Surrogate-model predictions

{"compound": "θ-Al2O3", "space_group": "C2/m, monoclinic", "system": "scandium substituting for aluminum complexed with an aluminum self-interstitial (Sc_Al–Al_i)", "method": "surrogate HSE06", "remark": "shallow levels aren't counted", "(3+/2+) defect level above the top of the valence band [eV]": 4.45}